All values below are estimates from a machine-learned model of what the named method would give, not calculations or measurements. Some random noise has been added.

In the ML-HSE06 description of a defect pair of a Cr substitutional and the Ni interstitial (Cr(Ge)–Ni(i)) in diamond-cubic Ge (Fd-3m, #227), the binding energy of the complex (neutral defects, energy released on pairing) is 1.4 eV.
Applied to the B–Cu complex (B_Ge–Cu_Ge) in diamond-cubic germanium (Fd-3m, #227), ML-HSE06 gives the binding energy of the complex (> 0 is attractive) for neutral pair from neutral constituents as about 0.1 eV.
Evaluating the association energy (neutral pair from neutral constituents, positive means attraction) for interstitial B next to interstitial Zr in zinc-blende SiGe (F-43m, an ordered alloy) with ML-HSE06 gives about 2.2 eV.
The neutral-interstitial binding energy obtained with ML-HSE06 for interstitial iron trapped by a cluster of two Sb substituted next to a vacancy in diamond-cubic Ge (Fd-3m) is 2.9 eV.
For the total vacancy-dopant binding energy for the vacancy-centred ZnC3V cluster in diamond cubic Si (remark: all defects neutral), the ML-HSE06 value is about 3.2 eV.
For Ni on Ge's site next to interstitial H in diamond-cubic Ge (Fd-3m), the E_bind (neutral defects, positive means attraction) expected from ML-HSE06 is 1.88 eV.
Method: ML-HSE06; property: interstitial binding energy (relative to the existing neutral cluster and a distant neutral interstitial, positive if bound); structure: one titanium atom in an interstitial position held at a vacant site bordered by three Sb in substitutional positions in diamond-cubic Ge (Fd-3m); value: 1.8 eV.
In this work, the binding energy of the complex (energy cost of separating the pair) for neutral pair from neutral constituents for a complex of interstitial Mn and a substitutional Au impurity in Ge at the ML-HSE06 level is about 1.3 eV.
The ML-HSE06 result for the total cluster binding energy of a vacancy whose nearest neighbours include one Sb and two N in diamond-cubic Ge (Fd-3m) (remark: all defects neutral) is 5.0 eV.
For a system consisting of the (Cr<sub>Si</sub> + Cu<sub>i</sub>) complex in silicon (Si), the ML-HSE06 binding energy (positive if they attract) (between neutral defects) is 3.1 eV.
